Estimated by a model fitted to DFT

estimated r2SCAN+rVV10 run on Pmmn TaNi3(010) on Fm-3m Cu(111) finished: work of separation = 3.84 J/m²
estimated r2SCAN+rVV10 run on film of I-42d CaGeN2(100) on Fm-3m YN(100) finished: work of separation = 1.4 J/m²
estimated r2SCAN+rVV10 run on film of P-4m2 InGaSb2(001) [zincblende (100)] on P3121 Te(10-10) finished: work of separation = 0.42 J/m²
estimated r2SCAN+rVV10 run on film of R-3m PdCoO2(0001) on P3221 SiO2(01-11) (remark: this method failed a lab check: work of separation) finished: work of separation = 2.62 J/m²
estimated r2SCAN+rVV10 run on film of Pm-3m ScPt3(111) on Fm-3m Ba2MgWO6(111) (remark: this method failed a lab check: work of separation) finished: work of separation = 2.01 J/m²
estimated r2SCAN+rVV10 run on film of Im-3m V(100) on R-3m CdCN2(11-20) (remark: this method failed a lab check: work of separation) finished: work of separation = 2.37 J/m²
estimated r2SCAN+rVV10 run on film of Pnma TlAgTe(001) on R-3 MnTiO3(0001) finished: work of separation = 0.85 J/m²
estimated r2SCAN+rVV10 run on film of P6/mmm YGa2(10-11) on Pm-3m NdHg(100) finished: work of separation = 2.05 J/m²
estimated r2SCAN+rVV10 run on Pm-3m LaZn(110) on Pm-3m TmTl(111) finished: work of separation = 1.86 J/m²
estimated r2SCAN+rVV10 run on Fm-3m Pt(111) on Fddd TiGe2(111) finished: work of separation = 3.63 J/m²
estimated r2SCAN+rVV10 run on P63/mmc Pr(0001) on Fm-3m TiN(100) finished: work of separation = 1.8 J/m²
estimated r2SCAN+rVV10 run on film of Fm-3m Al(100) on P-6m2 NbN(10-12) finished: work of separation = 3.4 J/m²
estimated r2SCAN+rVV10 run on film of Pa-3 PdAs2(111) on I4/mcm KInTe2(100) (remark: this method failed a lab check: work of separation) finished: work of separation = 0.89 J/m²
estimated r2SCAN+rVV10 run on Ga(010) on LaInO3(001) (orthorhombic perovskite structure) (remark: this method failed a lab check: a work of adhesion's change between two substrates) finished: work of separation = 1.41 J/m²
estimated r2SCAN+rVV10 run on film of Fm-3m Tl2PtCl6(110) on Pnma Sr3SiO(001) finished: work of separation = 1.62 J/m²
estimated r2SCAN+rVV10 run on Nb(110)–RhSi(001) (FeSi structure) interface (remark: this method has passed no lab check, and failed one on pairs that react) finished: work of separation = 3.86 J/m²
estimated r2SCAN+rVV10 run on film of P42/mnm Ti2N(111) on P63/mmc InGaO3(10-12) (remark: this method failed a lab check: work of separation) finished: work of separation = 4.09 J/m²
estimated r2SCAN+rVV10 run on I-4 Ni3P(110) on Fm-3m ScSb(100) finished: work of separation = 1.87 J/m²
estimated r2SCAN+rVV10 run on film of P6/mmm YCu5(10-10) on R-3m Ba3Nb2O8(0001) (remark: this method failed a lab check: work of separation) finished: work of separation = 0.95 J/m²
estimated r2SCAN+rVV10 run on film of C2 Ni5Ge3(100) on Immm Nb3B4(001) finished: work of separation = 4.82 J/m²
estimated r2SCAN+rVV10 run on film of P63mc ZnS(10-10) [4H polytype] on Pnma SrZnO2(100) finished: work of separation = 0.68 J/m²
estimated r2SCAN+rVV10 run on Tl(0001) on NbSi2(0001) (C40 structure) (remark: this method has passed no lab check, and failed one on pairs that react) finished: work of separation = 1.51 J/m²
estimated r2SCAN+rVV10 run on Ti(0001) on HfO2(210) (polar orthorhombic hafnia structure) (remark: this method failed a lab check: a work of adhesion's change between two substrates) finished: work of separation = 2.51 J/m²
estimated r2SCAN+rVV10 run on film of Imma BaAg2(011) on Pnma SnSe(100) (remark: this method failed a lab check: work of separation) finished: work of separation = 0.87 J/m²